Estimated by a model fitted to DFT

When β-Co (100) with an YGe3 (021) overlayer is calculated with ML-estimated r2SCAN+rVV10, the work of separation is 3.15 J/m².
We ran ML-estimated r2SCAN+rVV10 on CaWO4 (101) with an As (0001) overlayer (remark: this method failed a lab check: work of separation) and found that its work of separation is 0.34 J/m².
We ran ML-estimated r2SCAN+rVV10 on R32 Ni3Se2(10-11) on P-421m BaS3(001) (remark: this method failed a lab check: work of separation) and found that its work of separation is 0.93 J/m².
When CaO (100) with a Ta4N5 (001) overlayer is calculated with ML-estimated r2SCAN+rVV10 (remark: this method failed a lab check: work of separation), the work of separation is 1.54 J/m².
When Gd3BiO3 (100) with a ZnSe (110) overlayer is calculated with ML-estimated r2SCAN+rVV10, the work of separation is 1.01 J/m².
We ran ML-estimated r2SCAN+rVV10 on P4/mmm MnIr(101) on P63/mmc Zn(0001) and found that its work of separation is 3.02 J/m².
When CuSe2 (101) with a VB (010) overlayer is calculated with ML-estimated r2SCAN+rVV10, the work of separation is 4.11 J/m².
When CaAg (111) with a Bi (0001) overlayer is calculated with ML-estimated r2SCAN+rVV10, the work of separation is 0.93 J/m².
We ran ML-estimated r2SCAN+rVV10 on MoP (10-10) with a WTe2 (001) overlayer and found that its work of separation is 0.51 J/m².
We ran ML-estimated r2SCAN+rVV10 on trigonal SiO2 (01-11) with an YPd3 (110) overlayer (remark: this method failed a lab check: work of separation) and found that its work of separation is 2.18 J/m².
When BaSnF6 (10-10) with a LaN (100) overlayer is calculated with ML-estimated r2SCAN+rVV10, the work of separation is 0.67 J/m².
When HfSi (110) with a TaC (100) overlayer is calculated with ML-estimated r2SCAN+rVV10, the work of separation is 2.02 J/m².
When YPtSb (110) with a hexagonal GaN (10-10) overlayer is calculated with ML-estimated r2SCAN+rVV10, the work of separation is 1.43 J/m².
When V3Sb (100) with a TiW (100) [bcc (100)] overlayer is calculated with ML-estimated r2SCAN+rVV10, the work of separation is 4.18 J/m².
When LiCl (100) with a SiO2 (001) [I-42d] overlayer is calculated with ML-estimated r2SCAN+rVV10, the work of separation is 1.04 J/m².
We ran ML-estimated r2SCAN+rVV10 on PrPt2 (111) with a ZrRu (100) overlayer and found that its work of separation is 3.88 J/m².
When Y2BiO2 (101) with a Pd2Si (10-10) overlayer is calculated with ML-estimated r2SCAN+rVV10, the work of separation is 1.45 J/m².
We ran ML-estimated r2SCAN+rVV10 on SiO2 (100) [I-42d] with a ThRh3 (110) overlayer (remark: this method failed a lab check: work of separation) and found that its work of separation is 2.7 J/m².
We ran ML-estimated r2SCAN+rVV10 on P-43n Ag3PO4(110) on Fddd Sc2Te3(001) and found that its work of separation is 1.18 J/m².
When CoSi (100) with a LaCu2 (10-11) overlayer is calculated with ML-estimated r2SCAN+rVV10, the work of separation is 2.76 J/m².
When P42/mnm MoO2(100) on Pnnm Pd2B(101) is calculated with ML-estimated r2SCAN+rVV10, the work of separation is 1.73 J/m².
We ran ML-estimated r2SCAN+rVV10 on Co2MnSn (110) with a Pt2B (10-10) overlayer and found that its work of separation is 3.46 J/m².
We ran ML-estimated r2SCAN+rVV10 on Y3Ge5 (001) with a Ni3Si (110) overlayer and found that its work of separation is 3.64 J/m².
We ran ML-estimated r2SCAN+rVV10 on ZnCr2O4 (100) with a Mn2Au (110) overlayer (remark: this method failed a lab check: work of separation) and found that its work of separation is 2.31 J/m².
We ran ML-estimated r2SCAN+rVV10 on LiO (0001) with a GdGaO3 (110) overlayer and found that its work of separation is 1.6 J/m².
We ran ML-estimated r2SCAN+rVV10 on HfTe2 (0001) with a Sn (110) overlayer and found that its work of separation is 0.38 J/m².
When RuAl(110) on PbWO4(101) (scheelite structure) is calculated with ML-estimated r2SCAN+rVV10 (remark: this method failed a lab check: a work of adhesion's change between two substrates), the work of separation is 0.75 J/m².
We ran ML-estimated r2SCAN+rVV10 on P4/mbm Ta3B2(110) on Fm-3m PbSe(100) (remark: this method failed a lab check: work of separation) and found that its work of separation is 2.51 J/m².
We ran ML-estimated r2SCAN+rVV10 on ScAlN2 (010) [wurtzite (10-10)] with a CaTe (100) overlayer and found that its work of separation is 0.83 J/m².
When La2O2Te (102) with a Ca (100) overlayer is calculated with ML-estimated r2SCAN+rVV10 (remark: this method failed a lab check: work of separation), the work of separation is 0.87 J/m².
We ran ML-estimated r2SCAN+rVV10 on Au (111) with a Ru5Si3 (100) overlayer and found that its work of separation is 2.96 J/m².
When Cu3Au (111) on rock salt-structured NaCl (110) is calculated with ML-estimated r2SCAN+rVV10 (remark: this method failed a lab check: a work of adhesion's change between two substrates), the work of separation is 0.57 J/m².